ML-r²SCAN+rVV10 predicts that AgBiSnSe3 [P212121] has a hole mass (along c) of 1.13 m_e.
ML-DFT (r2SCAN) predicts that BTaO4 [I41md] has a hole mass (along c) of 2.33 m_e.
ML-r²SCAN+rVV10 predicts that Ga4SnSb2Te [I-42m] has a hole mass (along c) of 0.292 m_e.
ML-r²SCAN+rVV10 predicts that O2 Ra5 Sb2 [C2/m] has a hole mass (along c) of 1.28 m_e.
ML-DFT (r2SCAN) gives K2 Mg3 Te4 [Ibam] a hole mass (along c) of 1.26 m_e.
ML-r²SCAN+rVV10 predicts that Rb2 S5 Th2 [Cmce] has a hole mass (along c) of 0.71 m_e.
ML-DFT (r2SCAN) predicts that N3 Sc1 Sr3 [P21/c] has a hole mass (along c) of 5.1 m_e.
ML-DFT (r2SCAN) predicts that F2 Mn2 O1 Se2 Sr2 [I4/mmm] has a hole mass (along c) of 7.6 m_e.
ML-DFT (r2SCAN) gives Cl1 Cu1 H6 N1 O6 Se2 [Pnma] a hole mass (along c) of 5.8 m_e.
ML-r²SCAN+rVV10 gives BaHfSe3 [P-3m1] a hole mass (along c) of 0.40 m_e.
ML-r²SCAN+rVV10 gives Cr4H7PSe5 [P212121] a hole mass (along c) of 3.4 m_e.
ML-DFT (r2SCAN) predicts that Ag1 Al1 S1 Se1 [I212121] has a hole mass (along c) of 1.77 m_e.
ML-DFT (r2SCAN) predicts that Na1 O2 Sc1 [Pnma] has a hole mass (along c) of 4.9 m_e.
ML-r²SCAN+rVV10 predicts that As2 Mg2 Sr1 [I4/mmm] has a hole mass (along c) of 0.161 m_e.
ML-r²SCAN+rVV10 gives Cl5 K1 Rb2 Zn1 [I4/mcm] a hole mass (along c) of 5.7 m_e.
ML-r²SCAN+rVV10 gives Br3 K1 O1 Tl2 [Amm2] a hole mass (along c) of 1.41 m_e.